# Predictions of a model fitted to DFT for possibly hypothetical materials (not calculations)

When Co2MgAl3S8 (space group R-3m) (at 300 K) is calculated with ML-r²SCAN, the heat-capacity-weighted anharmonic linewidth (% of frequency) is 1.24.
We ran ML-r²SCAN on SrSn4P6O24 (space group R-3) (calculated at 300 K) and found that its heat-capacity-weighted anharmonic linewidth (% of frequency) is 4.08.
When Ruddlesden–Popper TiLaLiO4 (calculated at 300 K) is calculated with ML-r²SCAN, the heat-capacity-weighted anharmonic linewidth (% of frequency) is 3.40.
We ran ML-r2SCAN+U on CdMnS2(SH) (space group Cmc21) (at 300 K) and found that its heat-capacity-weighted anharmonic linewidth (% of frequency) is 3.94.
When Ga5AgSe4S4 (space group P-42m) (calculated at 300 K) is calculated with ML-r²SCAN, the heat-capacity-weighted anharmonic linewidth (% of frequency) is 1.65.
When InAuSe2 (space group Fmmm) (calculated at 300 K) is calculated with ML-r2SCAN+rVV10, the heat-capacity-weighted anharmonic linewidth (% of frequency) is 2.99.
We ran ML-r²SCAN on Al2SrSiO3N2 (space group P212121) (calculated at 300 K) and found that its heat-capacity-weighted anharmonic linewidth (% of frequency) is 2.17.
We ran ML-r²SCAN on Y2HfO5 (space group Cmcm) (at 300 K) and found that its heat-capacity-weighted anharmonic linewidth (% of frequency) is 1.78.
We ran ML-r2SCAN+U+rVV10 on MnRbCl3 (space group P1) (calculated at 300 K) and found that its heat-capacity-weighted anharmonic linewidth (% of frequency) is 7.86.
We ran ML-r²SCAN on TiSrTeO6 (space group P312) (calculated at 300 K) and found that its heat-capacity-weighted anharmonic linewidth (% of frequency) is 1.66.
We ran ML-r²SCAN on In4NbHf3O14 (space group Pnc2) (calculated at 300 K) and found that its heat-capacity-weighted anharmonic linewidth (% of frequency) is 3.96.
When TaAg3Te2S2 (space group Cmm2) (calculated at 300 K) is calculated with ML-r2SCAN+rVV10, the heat-capacity-weighted anharmonic linewidth (% of frequency) is 3.27.
When La2NiIrO6 (space group P21/c) (at 300 K) is calculated with ML-r²SCAN, the heat-capacity-weighted anharmonic linewidth (% of frequency) is 2.53.
When BaSbAsO6 (space group P312) (calculated at 300 K) is calculated with ML-r²SCAN, the heat-capacity-weighted anharmonic linewidth (% of frequency) is 1.02.
We ran ML-r²SCAN on Y2LaCa3Na6Sb7 (space group P41212) (calculated at 300 K) and found that its heat-capacity-weighted anharmonic linewidth (% of frequency) is 2.41.
We ran ML-r2SCAN+U on CuGeSiO5 (space group Pnnm) (calculated at 300 K) and found that its heat-capacity-weighted anharmonic linewidth (% of frequency) is 1.56.
When Al2BeSiSb2P2 (space group P21/m) (calculated at 300 K) is calculated with ML-r2SCAN+rVV10, the heat-capacity-weighted anharmonic linewidth (% of frequency) is 0.40.
We ran ML-r²SCAN on K9Sc9SnPo3PtSe16 (space group C2) (at 300 K) and found that its heat-capacity-weighted anharmonic linewidth (% of frequency) is 2.71.
We ran ML-r²SCAN on WCr3Ho2K2O16 (space group P-1) (calculated at 300 K) and found that its heat-capacity-weighted anharmonic linewidth (% of frequency) is 4.36.
We ran ML-r2SCAN+U on WMnSrO6 (space group P312) (calculated at 300 K) and found that its heat-capacity-weighted anharmonic linewidth (% of frequency) is 1.74.
When Ca12Sb3As2NO3 (space group C2/c) (calculated at 300 K) is calculated with ML-r2SCAN+rVV10, the heat-capacity-weighted anharmonic linewidth (% of frequency) is 2.71.
We ran ML-r2SCAN+U on MgCrF4 (space group P-1) (at 300 K) and found that its heat-capacity-weighted anharmonic linewidth (% of frequency) is 3.17.
When Ba2CoS2O14Sb2 (space group P-1) (calculated at 300 K) is calculated with ML-r2SCAN+U, the heat-capacity-weighted anharmonic linewidth (% of frequency) is 5.12.
When In2Ag2Te3S (space group C2) (calculated at 300 K) is calculated with ML-r2SCAN+rVV10, the heat-capacity-weighted anharmonic linewidth (% of frequency) is 5.09.